Estimates, from a fitted model

# ML-estimated atomic volume [Å³ per atom]
Pa5Bi4: 28.3
ThBrN: 21.6
Pu2In2Br: 26.7
U3Fe20As4N4O22: 12.05
Ho2Th4O11: 14.50
AcIO: 27.3
Te0.06U0.94W2C2: 13.23
Pr0.05Ac0.95Cl3: 28.7
BPaO4: 11.43
EuUBi: 31.8
UH6Dy2Se2NO8: 12.35
Ti2Po2WCl12: 28.0
RbNp0.2U0.8SeO6F: 17.10
P3H18Os0.3Ru0.7Pa6S6O6: 13.41
U0.95Mo0.05TePb2O8: 15.17
UInRh: 21.0
C8H7IO2U: 13.01
Th2SN2: 19.08
Cs4U2SiO10: 19.29
Zr3.11U3.11Mn0.73Te2.05: 23.1
CsK3Np4H4S4O26: 14.60
UH4S6C8O10: 15.84
Rb2PoBr6: 35.8
Na2U2W2O13: 14.78
Sc5U3C12Cl26: 24.8